# Learned estimates of DFT results for real and hypothetical materials (not first-principles results)

According to ML-HSE, the (001) surface of SrAl2O4 (P21/c) (from the bulk band edges) has an IP of 7.5 eV. At the ML-r²SCAN level, the (22-1) surface of Sc2S3 (C2/c) (from the bulk band edges) shows an IP of 5.9 eV. According to ML-HSE, a (001)-oriented surface of tetragonal iron indium aluminum selenide (FeInAlSe$_4$) (I$\bar{4}$, #82) (from the bulk band edges) has an IP of 6.9 eV. According to ML-r²SCAN+rVV10, orthorhombic Cl27 I8 K9 Nb8 (110) (Cmc2$_1$, #36) (from the bulk band edges) has an IP of 5.0 eV. According to ML-HSE, a (01$\bar{1}$2)-oriented surface of rhombohedral barium zinc oxide (Ba$_3$ZnO$_4$) (R$\bar{3}$c, #167) (from the bulk band edges) has an IP of 3.4 eV. According to ML-HSE, the (1-11) surface of Al3Te5 (P-1) (from the bulk band edges) has an IP of 5.5 eV. According to ML-r²SCAN, double perovskite Sr$_2$GdNbO$_6$ (10$\bar{1}$) (from the bulk band edges) has an IP of 6.1 eV. At the ML-r²SCAN level, the (20-1) surface of Be(N3)2 (C2) (from the bulk band edges) shows an IP of 7.0 eV. At the ML-HSE level, rhombohedral Al3 O7 P1 (11$\bar{2}$0) (R3m, #160) (from the bulk band edges) shows an IP of 9.3 eV. At the ML-HSE level, the (100) surface of NaBr (Fm-3m) (from the bulk band edges) shows an IP of 7.0 eV. At the ML-HSE level, monoclinic Ag1 K1 S3 Te1 (10$\bar{1}$) (P2$_1$/c, #14) (from the bulk band edges) shows an IP of 5.3 eV. According to ML-HSE, rhombohedral C3 La4 O12 (12$\bar{3}$2) (R$\bar{3}$, #148) (from the bulk band edges) has an IP of 7.1 eV.